Predictions of a model fitted to DFT for known or invented materials (not calculations):

an ML model of a dielectric-dependent hybrid with spin–orbit coupling gives the AgTaO3–Ba0.5Sr0.5TiO3 heterointerface, pseudomorphic on LSAT(001) (remark: this method failed a lab check) a valence band offset Ev(AgTaO3) − Ev(Ba0.5Sr0.5TiO3) of 0.41 eV.
an ML model of a dielectric-dependent hybrid with spin–orbit coupling predicts that the PbSn0.25Ti0.75O3–BaZrO3 heterointerface, pseudomorphic on LaScO3(001) (remark: this method failed a lab check) has a valence band offset Ev(PbSn0.25Ti0.75O3) − Ev(BaZrO3) of 1.19 eV.
an ML model of a dielectric-dependent hybrid with spin–orbit coupling gives the K0.5Ag0.5SbO3–KNbO3 heterointerface, pseudomorphic on SrZr0.5Hf0.5O3(001) (remark: this method failed a lab check) a valence band offset Ev(K0.5Ag0.5SbO3) − Ev(KNbO3) of 0.21 eV.
an ML model of a dielectric-dependent hybrid with spin–orbit coupling predicts that the LaGa0.75Sc0.25O3–SrHfO3 heterointerface, pseudomorphic on AgNbO3(001) (remark: this method failed a lab check) has a valence band offset Ev(LaGa0.75Sc0.25O3) − Ev(SrHfO3) of 0.44 eV.
an ML model of a dielectric-dependent hybrid with spin–orbit coupling predicts that the Ba0.5Sr0.5TiO3–KTa0.5Nb0.5O3 heterointerface, pseudomorphic on LaAl0.25Sc0.75O3(001) (remark: this method failed a lab check) has a valence band offset Ev(Ba0.5Sr0.5TiO3) − Ev(KTa0.5Nb0.5O3) of 0.29 eV.
an ML model of a dielectric-dependent hybrid with spin–orbit coupling gives the Ba0.5Ca0.5TiO3–KTa0.5Nb0.5O3 heterointerface, pseudomorphic on PbHf0.5Ti0.5O3(001) (remark: this method failed a lab check) a valence band offset Ev(Ba0.5Ca0.5TiO3) − Ev(KTa0.5Nb0.5O3) of 0.18 eV.
an ML model of a dielectric-dependent hybrid with spin–orbit coupling gives the β-Al1.25In0.5Ga0.25O3–β-Al0.75In0.5Ga0.75O3 heterointerface, pseudomorphic on β-Al0.25Ga1.75O3(010) (remark: this method failed a lab check) a valence band offset Ev(β-Al1.25In0.5Ga0.25O3) − Ev(β-Al0.75In0.5Ga0.75O3) of -0.19 eV.
an ML model of a dielectric-dependent hybrid with spin–orbit coupling gives the Ba0.5Sr0.5Sn0.5Ge0.5O3–CaZr0.75Sn0.25O3 heterointerface, pseudomorphic on AgNbO3(001) (remark: this method failed a lab check) a valence band offset Ev(Ba0.5Sr0.5Sn0.5Ge0.5O3) − Ev(CaZr0.75Sn0.25O3) of 0.14 eV.
an ML model of a dielectric-dependent hybrid with spin–orbit coupling predicts that the β-AlIn0.25Ga0.75O3–β-Al1.5In0.25Ga0.25O3 heterointerface, pseudomorphic on β-Ga2O3(−201) (remark: this method failed a lab check) has a valence band offset Ev(β-AlIn0.25Ga0.75O3) − Ev(β-Al1.5In0.25Ga0.25O3) of 0.14 eV.
an ML model of a dielectric-dependent hybrid with spin–orbit coupling predicts that the SrZr0.25Hf0.75O3–LaScO3 heterointerface, pseudomorphic on Ba0.5Sr0.5TiO3(001) (remark: this method failed a lab check) has a valence band offset Ev(SrZr0.25Hf0.75O3) − Ev(LaScO3) of -0.56 eV.
an ML model of a dielectric-dependent hybrid with spin–orbit coupling gives the BaSnO3–SrHf0.75Ti0.25O3 heterointerface, pseudomorphic on SrTiO3(001) (remark: this method failed a lab check) a valence band offset Ev(BaSnO3) − Ev(SrHf0.75Ti0.25O3) of -0.37 eV.
an ML model of a dielectric-dependent hybrid with spin–orbit coupling gives the Y0.5Bi0.5ScO3–BaTiO3 heterointerface, pseudomorphic on Sr0.5Pb0.5Hf0.5Ti0.5O3(001) (remark: this method failed a lab check) a valence band offset Ev(Y0.5Bi0.5ScO3) − Ev(BaTiO3) of 0.64 eV.
an ML model of a dielectric-dependent hybrid with spin–orbit coupling predicts that the La0.5Y0.5GaO3–NaNbO3 heterointerface, pseudomorphic on Ba0.5Sr0.5TiO3(001) (remark: this method failed a lab check) has a valence band offset Ev(La0.5Y0.5GaO3) − Ev(NaNbO3) of -0.16 eV.
an ML model of a dielectric-dependent hybrid with spin–orbit coupling gives the PbTiO3–SrZrO3 heterointerface, pseudomorphic on SrZr0.25Sn0.75O3(001) (remark: this method failed a lab check) a valence band offset Ev(PbTiO3) − Ev(SrZrO3) of 1.53 eV.
an ML model of a dielectric-dependent hybrid with spin–orbit coupling predicts that the KTa0.5Nb0.5O3–Y0.5Bi0.5Al0.25Sc0.75O3 heterointerface, pseudomorphic on Sr0.5Ca0.5Zr0.75Ti0.25O3(001) (remark: this method failed a lab check) has a valence band offset Ev(KTa0.5Nb0.5O3) − Ev(Y0.5Bi0.5Al0.25Sc0.75O3) of -0.83 eV.
an ML model of a dielectric-dependent hybrid with spin–orbit coupling predicts that the β-AlGaO3–β-AlIn0.25Ga0.75O3 heterointerface, pseudomorphic on β-Al0.5Ga1.5O3(−201) (remark: this method failed a lab check) has a valence band offset Ev(β-AlGaO3) − Ev(β-AlIn0.25Ga0.75O3) of -0.19 eV.
an ML model of a dielectric-dependent hybrid with spin–orbit coupling gives β-Al0.5In0.5GaO3/β-Al1.5In0.5O3 on β-Al0.25Ga1.75O3(010) (remark: this method failed a lab check) a valence band offset Ev(β-Al0.5In0.5GaO3) − Ev(β-Al1.5In0.5O3) of 0.47 eV.
an ML model of a dielectric-dependent hybrid with spin–orbit coupling gives the SrSnO3–Ba0.5Pb0.5SnO3 heterointerface, pseudomorphic on AgTaO3(001) (remark: this method failed a lab check) a valence band offset Ev(SrSnO3) − Ev(Ba0.5Pb0.5SnO3) of -0.86 eV.
an ML model of a dielectric-dependent hybrid with spin–orbit coupling predicts that the β-AlIn0.25Ga0.75O3–β-AlGaO3 heterointerface, pseudomorphic on β-Al1.25In0.5Ga0.25O3(−201) (remark: this method failed a lab check) has a valence band offset Ev(β-AlIn0.25Ga0.75O3) − Ev(β-AlGaO3) of 0.11 eV.
an ML model of a dielectric-dependent hybrid with spin–orbit coupling predicts that the BaZrO3–Ba0.5Sr0.5ZrO3 heterointerface, pseudomorphic on GdScO3(001) (remark: this method failed a lab check) has a valence band offset Ev(BaZrO3) − Ev(Ba0.5Sr0.5ZrO3) of 0.09 eV.
an ML model of a dielectric-dependent hybrid with spin–orbit coupling gives the NaTaO3–Ba0.5Ca0.5HfO3 heterointerface, pseudomorphic on Ba0.5Sr0.5HfO3(001) (remark: this method failed a lab check) a valence band offset Ev(NaTaO3) − Ev(Ba0.5Ca0.5HfO3) of 0.53 eV.
an ML model of a dielectric-dependent hybrid with spin–orbit coupling predicts that the β-In0.5Ga1.5O3–β-In0.25Ga1.75O3 heterointerface, pseudomorphic on β-Al0.5In0.5GaO3(−201) (remark: this method failed a lab check) has a valence band offset Ev(β-In0.5Ga1.5O3) − Ev(β-In0.25Ga1.75O3) of 0.14 eV.
an ML model of a dielectric-dependent hybrid with spin–orbit coupling gives β-Al0.75In0.25GaO3/β-Al1.25Ga0.75O3 on β-AlIn0.25Ga0.75O3(001) (remark: this method failed a lab check) a valence band offset Ev(β-Al0.75In0.25GaO3) − Ev(β-Al1.25Ga0.75O3) of 0.18 eV.
an ML model of a dielectric-dependent hybrid with spin–orbit coupling predicts that the NaTaO3–YGaO3 heterointerface, pseudomorphic on La0.5Bi0.5ScO3(001) (remark: this method failed a lab check) has a valence band offset Ev(NaTaO3) − Ev(YGaO3) of 0.00 eV.